Properties predicted by machine learning for possibly hypothetical materials (not first-principles results)

With ML-r2SCAN meta-GGA, we obtain for RhPd3Ir2Ni9La3 (P1, No. 1) an intrinsic resistivity at 300 K of 59 uOhm cm.
Calculations on Y2Cu3Si5 (P6/mmm) with ML-r2SCAN meta-GGA yield an intrinsic resistivity at 300 K of 23.3 uOhm cm.
Calculations on MoAs (P63/mmc) with ML-r2SCAN meta-GGA yield an intrinsic resistivity at 300 K of 28.3 uOhm cm.
Calculations on Al4PdCeP2 (P4/mmm, No. 123) with ML-r2SCAN meta-GGA yield an intrinsic resistivity at 300 K of 33.8 uOhm cm.
Calculations on Ba5B4Rh12 (I-4m2, No. 119) with ML-r2SCAN meta-GGA yield an intrinsic resistivity at 300 K of 70 uOhm cm.
Calculations on CdGa2SnSb4 (I-4) with ML-DFT (PBEsol) yield an intrinsic resistivity at 300 K of 37.2 uOhm cm.
With ML-r2SCAN meta-GGA, we obtain for Pt3S4 (R-3m, No. 166) an intrinsic resistivity at 300 K of 18.9 uOhm cm.
Calculations on Zr2AlS (P63/mmc) with ML-r2SCAN meta-GGA yield an intrinsic resistivity at 300 K of 32.1 uOhm cm.
With ML-PBEsol + SOC, we obtain for Ag42Rb5 (Cmmm, No. 65) an intrinsic resistivity at 300 K of 10.3 uOhm cm.
With ML-r2SCAN meta-GGA, we obtain for Sn2PdBa (Cmcm, No. 63) an intrinsic resistivity at 300 K of 32.1 uOhm cm.
With ML-DFT (PBEsol), we obtain for TcHf3C4 (R-3m, No. 166) an intrinsic resistivity at 300 K of 52 uOhm cm.
Calculations on SeZn5 (P6/mmm) with ML-DFT (PBEsol) yield an intrinsic resistivity at 300 K of 16.7 uOhm cm.
Calculations on TaTiC2 (R-3m, No. 166) with ML-r2SCAN meta-GGA yield an intrinsic resistivity at 300 K of 15.5 uOhm cm.
Calculations on Zn2Hf3 (P4/mmm, No. 123) with ML-PBEsol + SOC yield an intrinsic resistivity at 300 K of 44.1 uOhm cm.
With ML-r2SCAN meta-GGA, we obtain for Sc5N7 (P4/mmm, No. 123) an intrinsic resistivity at 300 K of 47 uOhm cm.
Calculations on PdV2 (Cmcm, No. 63) with ML-DFT (PBEsol) yield an intrinsic resistivity at 300 K of 54 uOhm cm.
With ML-r2SCAN meta-GGA, we obtain for Sc5O7 (C2/m, No. 12) an intrinsic resistivity at 300 K of 57 uOhm cm.
With ML-r2SCAN meta-GGA, we obtain for MgAg4Pt2 (I4/mmm, No. 139) an intrinsic resistivity at 300 K of 4.34 uOhm cm.
With ML-r2SCAN meta-GGA, we obtain for TiMn2S4 (Cm, No. 8) an intrinsic resistivity at 300 K of 130 uOhm cm.
Calculations on Ga8Li19C48 (P-3m1, No. 164) with ML-DFT (PBEsol) yield an intrinsic resistivity at 300 K of 7.1 uOhm cm.
Calculations on Gd3ZnO (Pm-3m) with ML-DFT (PBEsol) yield an intrinsic resistivity at 300 K of 48 uOhm cm.
With ML-PBEsol + SOC, we obtain for Os3Ga (Fm-3m, No. 225) an intrinsic resistivity at 300 K of 22.5 uOhm cm.
With ML-PBEsol + SOC, we obtain for Au2InZn2La (R3, No. 146) an intrinsic resistivity at 300 K of 40.1 uOhm cm.
With ML-PBEsol + SOC, we obtain for Au4Ta5 (I4/m, No. 87) an intrinsic resistivity at 300 K of 40.1 uOhm cm.